Approximate values from a learned model for possibly hypothetical materials (not simulated directly)

Calculations on melt-quenched amorphous Si-Mg-Sc-Ti-O-N (cation ratio Si:Mg:Sc:Ti = 73:13:8:6, N/(N+O) = 0.23) with ML-r2SCAN (remark: a learned potential made the glass) yield an energy of formation (E_form) of -2.50 eV per atom.
With ML-r²SCAN+D3, we obtain for amorphous Te13S15Si72 (remark: a learned potential made the glass) an energy of formation (E_form) of -0.19 eV per atom.
Calculations on melt-quenched amorphous silicon lanthanum yttrium oxide (La/(Si+La+Y) = 0.12, Y/(Si+La+Y) = 0.04) with ML-r2SCAN (remark: a learned potential made the glass) yield an energy of formation (E_form) of -3.04 eV per atom.
With ML-r2SCAN, we obtain for melt-quenched amorphous silicon tantalum aluminum oxide (Ta/(Si+Ta+Al) = 0.16, Al/(Si+Ta+Al) = 0.07) (remark: a learned potential made the glass) an energy of formation (E_form) of -2.93 eV per atom.
With ML-r2SCAN, we obtain for melt-quenched amorphous SiTaSrOx (Si:Ta:Sr = 70:23:7) (remark: a learned potential made the glass) an energy of formation (E_form) of -2.96 eV per atom.
With ML-r²SCAN+D3, we obtain for amorphous As17Ge7S51Te25 (remark: a learned potential made the glass) an energy of formation (E_form) of -0.04 eV per atom.
Calculations on melt-quenched amorphous SiYSrOx (Si:Y:Sr = 58:22:20) with ML-r2SCAN (remark: a learned potential made the glass) yield an energy of formation (E_form) of -3.23 eV per atom.
Calculations on amorphous Sb26S74 with ML-r²SCAN+D3 (remark: a learned potential made the glass) yield an energy of formation (E_form) of -0.07 eV per atom.
Calculations on amorphous Ga16As10Se44S30 with ML-r²SCAN+D3 (remark: a learned potential made the glass) yield an energy of formation (E_form) of -0.20 eV per atom.
With ML-r2SCAN, we obtain for melt-quenched amorphous TeTaMgOx (Te:Ta:Mg = 50:43:7) (remark: a learned potential made the glass) an energy of formation (E_form) of -2.17 eV per atom.
Calculations on amorphous Si21Ge6S73 with ML-r²SCAN+D3 (remark: a learned potential made the glass) yield an energy of formation (E_form) of -0.44 eV per atom.
Calculations on melt-quenched amorphous Si-Ti-O-N (cation ratio Si:Ti = 98:2, N/(N+O) = 0.14) with ML-r2SCAN (remark: a learned potential made the glass) yield an energy of formation (E_form) of -2.60 eV per atom.
With ML-r²SCAN+D3, we obtain for melt-quenched amorphous Ga–Si–Te–Se (13 at.% Ga, 13 at.% Si, 32 at.% Te and 42 at.% Se) (remark: a learned potential made the glass) an energy of formation (E_form) of -0.25 eV per atom.
Calculations on amorphous As33Ge16Sb38Te13 with ML-r²SCAN+D3 (remark: a learned potential made the glass) yield an energy of formation (E_form) of 0.05 eV per atom.
Calculations on amorphous As17Se42Si41 with ML-r²SCAN+D3 (remark: a learned potential made the glass) yield an energy of formation (E_form) of -0.23 eV per atom.
With ML-r2SCAN, we obtain for melt-quenched amorphous AlSiTaOx (Al:Si:Ta = 57:22:21) (remark: a learned potential made the glass) an energy of formation (E_form) of -3.03 eV per atom.